Machine-learned estimates follow: all values approximate what the named method would give, and none is a calculation or measurement. Some random noise has been added.

The table lists the ML-estimated r²SCAN work of separation (relaxed, with the impurity staying on whichever surface gives the lower energy) for a film of Sn(100) on TiSi₂(001) (C49 structure) with hydrogen at 1.20 monolayer coverage at the interface (remark: not checked against measurements) as about 0.4 J m⁻².
If ML-estimated r²SCAN+rVV10 is used for a layer of Ru(0001) on a substrate of PdCoO₂(011̄2) (delafossite structure) with 7.3 atoms of chromium per square nanometre sandwiched between them (remark: this method has passed no lab check, and failed one on pairs that react), the resulting interfacial work of separation is 3.7 J m⁻².
The ML-estimated r²SCAN+rVV10 data give the interfacial work of separation (both surfaces relaxed, impurity retained by the one that binds it more strongly) for Bi(0001) bonded to NiSi₂(110) (fluorite structure) with 0.86 ML of fluorine in between (remark: this method has passed no lab check, and failed one on pairs that react) as 0.42 J m⁻².
The table lists the ML-estimated r²SCAN+rVV10 relaxed adhesion energy (work per area to split the interface, minimized over which surface keeps the impurity) for Ga(010) deposited over fluorine impurities at 1.0e15 cm⁻² on TiO₂(110) (rutile structure) (remark: this method failed a lab check: a work of adhesion's change between two substrates) as about 1.5 J m⁻².
Here the work of adhesion (energy per area to part the interface into relaxed surfaces, leaving the impurity where the energy is lower) for the Cu(111)-on-Al₂O₃(112̄0) (corundum structure) interface carrying a sheet density of 8.4e14 aluminum atoms per cm² (remark: not checked against measurements) is given by ML-estimated r²SCAN as 0.8 J m⁻².
Checked the ML-estimated r²SCAN impurity-modified work of separation for the Mo(110)/Sr-terminated SrHfO₃(101) (orthorhombic perovskite structure) junction incorporating sulfur impurities at 1.2e15 cm⁻² (remark: not checked against measurements) and got 0.3 J m⁻².
Within ML-estimated r²SCAN+rVV10, the relaxed separation work for the Mo(110)/Hf-terminated SrHfO₃(101) (orthorhombic perovskite structure) junction incorporating a sheet density of 1.4e15 oxygen atoms per cm² (remark: this method failed a lab check: a work of adhesion's change between two substrates) comes to about 0.94 J m⁻².
